Machine-learning estimates, not calculations

## corundum (alumina), S on the O site adjacent to Fe on the Al site (SO–FeAl)
ML-estimated HSE06 hybrid DFT results
remark: shallow levels aren't counted
(2+/+) charge transition level above the VBM: 1.52 eV

## HfO2 (Pca21), P on O's site next to interstitial Fe
estimated HSE06 hybrid DFT results
remark: shallow levels aren't counted
(7+/5+) charge transition level above the VBM: 1.53 eV